ML estimates for known or invented materials (not first-principles results):

Pnnm CaCl2(010) on Fm-3m TaC(100) / ML-r2SCAN+rVV10 (remark: this method failed a lab check) / work of separation per unit area: 0.53 J/m2
silicon carbide (111)B [F-43m] on top of tetragonal copper gallium sulfide (101), lattice match 2 / ML-r2SCAN+rVV10 (remark: this method failed a lab check) / work of separation per unit area: 1.92 J/m2
Pm-3m ScAl3(110) on P6/mmm YSi2(10-11) / ML-r2SCAN+rVV10 (remark: this method failed a lab check) / work of separation per unit area: 1.96 J/m2
L10 platinum manganese (110) on top of cubic zinc selenide (110) / ML-r2SCAN+rVV10 (remark: this method failed a lab check) / work of separation per unit area: 1.44 J/m2